Machine-learning estimates, not calculations

formula & functional & work per unit area to separate the interface into two free surfaces [J/m²] \\
\hline
P6/mmm ZrB2(0001) on I4/mcm Hf2Si(211) & ML-estimated r²SCAN+rVV10 & 5.02 \\
Fd-3m MgCu2(111) on R3m NiS(10-11) & ML-estimated r²SCAN+rVV10 & 2.18 \\